{"compound": "Zn0.1875Cd0.8125Se/In0.375Al0.625As0.75P0.25 on GaSb(110)", "method": "ML-HSE06 with spin–orbit coupling", "remark": "this method failed a lab check", "valence band offset of Zn0.1875Cd0.8125Se with respect to In0.375Al0.625As0.75P0.25 [eV]": -0.70}
{"compound": "Hg0.6875Cd0.3125Te/In0.3125Ga0.6875Sb on CdTe(001)", "method": "ML-HSE06 with spin–orbit coupling", "remark": "this method failed a lab check", "valence band offset of Hg0.6875Cd0.3125Te with respect to In0.3125Ga0.6875Sb [eV]": -0.36}
{"compound": "junction between GaSb and Hg0.5Cd0.25Mg0.25Se on a (001) InP substrate", "method": "ML-HSE06 with spin–orbit coupling", "remark": "this method failed a lab check", "valence band offset of GaSb with respect to Hg0.5Cd0.25Mg0.25Se [eV]": 1.32}
{"compound": "junction between In0.5Ga0.5As and In0.1875Al0.8125P0.0625Sb0.9375 on a (110) In0.375Al0.625As substrate", "method": "ML-HSE06 with spin–orbit coupling", "remark": "this method failed a lab check", "valence band offset of In0.5Ga0.5As with respect to In0.1875Al0.8125P0.0625Sb0.9375 [eV]": -0.61}
{"compound": "junction between GaSb and In0.6875Al0.3125As0.5625Sb0.4375 on a (001) InAs substrate", "method": "ML-HSE06 with spin–orbit coupling", "remark": "this method failed a lab check", "valence band offset of GaSb with respect to In0.6875Al0.3125As0.5625Sb0.4375 [eV]": 0.37}
{"compound": "junction between AlP and In0.25Al0.75As0.9375P0.0625 on a (001) In0.3125Ga0.6875As substrate", "method": "ML-HSE06 with spin–orbit coupling", "remark": "this method failed a lab check", "valence band offset of AlP with respect to In0.25Al0.75As0.9375P0.0625 [eV]": -0.32}
{"compound": "Si0.53125Ge0.46875/In0.1875Ga0.8125As on Si(001)", "method": "ML-HSE06 with spin–orbit coupling", "remark": "this method failed a lab check", "valence band offset of Si0.53125Ge0.46875 with respect to In0.1875Ga0.8125As [eV]": -0.09}
{"compound": "In0.4375Al0.375Ga0.1875As0.9375P0.0625/Cd0.3125Mg0.6875S0.875Te0.125 on InP(110)", "method": "ML-HSE06 with spin–orbit coupling", "remark": "this method failed a lab check", "valence band offset of In0.4375Al0.375Ga0.1875As0.9375P0.0625 with respect to Cd0.3125Mg0.6875S0.875Te0.125 [eV]": 1.19}
{"compound": "junction between GaAs and Al0.75Ga0.25Sb on a (001) InP0.625Sb0.375 substrate", "method": "ML-HSE06 with spin–orbit coupling", "remark": "this method failed a lab check", "valence band offset of GaAs with respect to Al0.75Ga0.25Sb [eV]": 0.09}
{"compound": "AlN/In0.25Al0.75N on In0.1875Ga0.8125N(0001)", "method": "ML-HSE06 with spin–orbit coupling", "remark": "this method failed a lab check", "valence band offset of AlN with respect to In0.25Al0.75N [eV]": -0.16}
{"compound": "junction between In0.25Ga0.75Sb and Al0.6875Ga0.3125As on a (001) In0.8125Ga0.1875P substrate", "method": "ML-HSE06 with spin–orbit coupling", "remark": "this method failed a lab check", "valence band offset of In0.25Ga0.75Sb with respect to Al0.6875Ga0.3125As [eV]": 1.36}
{"compound": "In0.5Al0.5As0.4375Sb0.5625/In0.75Ga0.25As on InAs(110)", "method": "ML-HSE06 with spin–orbit coupling", "remark": "this method failed a lab check", "valence band offset of In0.5Al0.5As0.4375Sb0.5625 with respect to In0.75Ga0.25As [eV]": 0.17}
{"compound": "junction between Si0.71875Ge0.28125 and Si0.5Ge0.5 on a (110) Si substrate", "method": "ML-HSE06 with spin–orbit coupling", "remark": "this method failed a lab check", "valence band offset of Si0.71875Ge0.28125 with respect to Si0.5Ge0.5 [eV]": -0.23}
{"compound": "GaAs/In0.6875Ga0.3125As on GaAs(110)", "method": "ML-HSE06 with spin–orbit coupling", "remark": "this method failed a lab check", "valence band offset of GaAs with respect to In0.6875Ga0.3125As [eV]": -0.32}
{"compound": "junction between GaAs and In0.5Al0.3125Ga0.1875As0.875P0.125 on a (001) In0.25Ga0.75As substrate", "method": "ML-HSE06 with spin–orbit coupling", "remark": "this method failed a lab check", "valence band offset of GaAs with respect to In0.5Al0.3125Ga0.1875As0.875P0.125 [eV]": 0.22}
{"compound": "junction between In0.25Ga0.75Sb and CdS0.8125Se0.1875 on a (001) GaSb substrate", "method": "ML-HSE06 with spin–orbit coupling", "remark": "this method failed a lab check", "valence band offset of In0.25Ga0.75Sb with respect to CdS0.8125Se0.1875 [eV]": 1.77}